Estimates, from a fitted model

Columns: ML-estimated bulk modulus [GPa]; ML-estimated formation enthalpy [eV atom⁻¹]; ML-estimated linear thermal expansion coefficient [10⁻⁶/K]; ML-estimated volume per atom [Å³]
Gd3Fe4.9Mn0.1O12 is 160 -2.6 7.9 12.09
Al0.4Zr0.6Se0.9 is 90 -1.3 11.2 20.3
Pr2SeO6 is 120 -2.6 11.1 13.92
Mn3Bi2B6Pt6O30 is 120 -1.6 5.9 11.37
Zr3CaFe8 is 120 -0.17 11.8 15.18
K2Ca(SiO3)2 is 71 -3.0 12.7 14.53
Ca0.997Al1.998Cr0.002Fe0.003O4 is 100 -3.4 7.8 12.65
SbH2SeO5 is 37 -1.2 21.6 11.86